Q: What does ML-r2SCAN with HSE06 band edges give for a S-on-Sb antisite defect in monoclinic AgSbS2 (silver antimony sulfide) (C2/c) (remark: further charges may be stable)?
A: The (+/0) defect level above the top of the valence band is 0.70 eV.

Task: estimate the ML-r2SCAN result for orthorhombic intermetallic Ag3Au3In (Imm2).
Answer: E_f -0.09 eV per atom

Q: What does ML-r2SCAN with HSE06 band edges give for Pd5B2 on AlGaN2(10-10) (remark: this method failed a lab check)?
A: The Schottky barrier Φ_n is 1.85 eV.

Task: estimate the ML-r2SCAN result for Zn2Cu3Sn4Ru (I4mm).
Answer: Drude plasma energy ħΩ_p 4.66 eV